Machine-learning estimates, not calculations

Crystal	Method	Remark	Result
rutile IrO2(100)/cubic FeSi(110) stack	ML-predicted r2SCAN+rVV10	this method failed a lab check: work of separation	ideal work of separation (W_sep) 4.13 J/m2
Y(0001) on Ta2B(101) (CuAl2 structure)	ML-predicted r2SCAN+rVV10	this method has passed no lab check, and failed one on pairs that react	separation work 3.26 J/m2
orthorhombic FeB(210)/α-Pt2Si(100) stack	ML-predicted r2SCAN+rVV10	-	ideal work of separation (W_sep) 2.83 J/m2
Fm-3m Ni(100) on Pmmn Cu3Sn(100)	ML-predicted r2SCAN+rVV10	-	ideal work of separation (W_sep) 3.67 J/m2